Machine-learning estimates, not calculations

| crystal | symmetry | case | method | migration barrier [eV] |
|---|---|---|---|---|
| cobalt disilicide | Fm$\bar{3}$m | diffusion of the Au$_{\mathrm{Si}}$-Vac$_{\mathrm{Si}}$ complex, fluorite-type | surrogate r²SCAN | 1.85 |
| LiTaO3 | R3c | Nb migration by the interstitial mechanism, rhombohedral, charge +2 | ML-estimated r²SCAN | 2.33 |